Machine-learning estimates for possibly hypothetical materials (not first-principles results)

Crystal & Symmetry & System & Theory & Remark & Result \\
\hline
NaSO$_2$ & P2/c & - & ML-HSE & - & estimated band gap 3.57 eV \\
amorphous Ge29Ga12Se59 & - & - & ML-HSE & a learned potential made the glass & estimated band gap E$_g$ excluding band-tail states 2.18 eV \\
rhombohedral Ga$_2$O$_3$(01$\bar{1}$2) on a SrWO$_4$(001) substrate & - & - & ML-r²SCAN+rVV10 & this method failed a lab check & W$_{sep}$ 1.54 J/m² \\
Mg$_2$Cu$_6$Sn$_3$HgS$_{12}$ & Pmn2$_1$ & (010) surface & ML-r²SCAN+rVV10 & - & IP 5.25 eV \\
alpha-Al & - & isolated Ga impurity & ML-r²SCAN & - & impurity solution energy relative to its pure element 0.30 eV \\
Zn$_4$BeTe$_5$ & I$\bar{4}$m2 & (100) surface, from the bulk band edges & ML-HSE & - & IP 5.54 eV \\
KRb2Na3B2N4 & I4/mmm & (001) surface, from the bulk band edges & ML-r²SCAN & - & IP 1.72 eV \\
ordered MgHgTe$_{2.5}$S$_{0.5}$ & Pmn2$_1$ & - & ML-r²SCAN+rVV10 & - & estimated band gap 0.61 eV \\
CaAg4MgS4 & P-3m1 & at 300 K & ML-r²SCAN & - & isotopically pure lattice thermal conductivity 0.65 W/(m·K) \\
CaAg$_2$AsSe$_4$ & I222 & - & ML-r²SCAN+rVV10 & - & estimated band gap 0.00 eV \\
K2HfTcO6 & R-3m & (11-20) surface & ML-r²SCAN+rVV10 & - & work function φ 4.81 eV \\
K(110)/BaF$_2$(111) contact & - & - & ML-r²SCAN+rVV10 with HSE06 band edges & this method failed a lab check & n-type SBH 1.28 eV \\
ZnBe$_2$N$_2$ & R$\bar{3}$m & Zn$_{\mathrm{i}}$ & ML-HSE & further charges may be stable & trap level E$_t$ − E$_v$ (0/+1) 2.23 eV \\
SrCa$_{14}$Y & Amm2 & (001) surface & ML-r²SCAN & - & work function φ 2.81 eV \\
Mg8Ga2Sn & C2/m & - & ML-r²SCAN & - & direction-averaged coefficient of linear thermal expansion (CLTE) at 300 K 20.5 10⁻⁶/K \\
MgTaSbO$_6$ & C2/m & - & ML-GW (G0W0 from r²SCAN) & - & estimated band gap 5.37 eV \\
K4SrCdPo4 & I222 & (010) surface & ML-r²SCAN+rVV10 & - & IP 3.95 eV \\
AgCdAlSe$_3$ & Cc & - & ML-r²SCAN+rVV10 & - & E$_{form}$ -0.70 eV/atom \\
V$_2$W$_{15}$In$_2$ & P4/mmm & (100) surface & ML-r²SCAN & - & E$_{surf}$ 2.86 J/m² \\
Hg$_{32}$PoSe$_{31}$ & Pm$\bar{3}$m & - & ML-r²SCAN & - & estimated band gap 0.00 eV \\
SrSiO$_3$(10$\bar{1}$) on a NiSi(001) substrate & - & - & ML-r²SCAN+rVV10 & this method failed a lab check & W$_{sep}$ 1.08 J/m² \\
single-layer ZrSe$_2$/Ag(110) interface & - & - & ML-r²SCAN+rVV10 with HSE06 band edges & this method failed a lab check & n-type SBH 0.22 eV \\
Immm Nb3B4(101) on F-43m AlAs(110) & - & - & ML-r²SCAN+rVV10 & this method failed a lab check & W$_{sep}$ 2.41 J/m² \\
amorphous SiO$_2$/HfO$_2$ interface with 10.9×10¹⁴ thallium atoms per cm² added as an oxide layer & - & - & ML-r²SCAN & a learned potential made the glass; this method failed a lab check; the HfO2 is largely crystalline & shift in threshold voltage -1.157 V \\